Surrogate-model predictions

ML-r2SCAN run on Fe3Zn2Pd2 (space group Cmmm) finished: volume-normalised absorption cross-section of a small spherical particle in water over 400–700 nm = 17.7 μm²/μm³
ML-r2SCAN run on Y2PIr5F (space group P-42m) finished: volume-normalised absorption cross-section of a small spherical particle in water over 400–700 nm = 12.7 μm²/μm³
ML-r2SCAN run on NiIrTe6 (space group R-3) finished: volume-normalised absorption cross-section of a small spherical particle in water over 400–700 nm = 13.2 μm²/μm³
ML-r2SCAN+rVV10 run on Hg4TeSeS2 (space group I-42m) finished: volume-normalised absorption cross-section of a small spherical particle in water over 400–700 nm = 10.3 μm²/μm³
ML-r2SCAN run on Zr3CAs (space group Cmcm) finished: volume-normalised absorption cross-section of a small spherical particle in water over 400–700 nm = 15.9 μm²/μm³
ML-r2SCAN run on Sc2MnZn3Sn4 (space group Pmc21) finished: volume-normalised absorption cross-section of a small spherical particle in water over 400–700 nm = 12.0 μm²/μm³
ML-r2SCAN run on InSi6 (space group P-3m1) finished: volume-normalised absorption cross-section of a small spherical particle in water over 400–700 nm = 6.39 μm²/μm³
ML-r2SCAN run on Mo2Ru5SbH2 (space group P4/mbm) finished: volume-normalised absorption cross-section of a small spherical particle in water over 400–700 nm = 8.01 μm²/μm³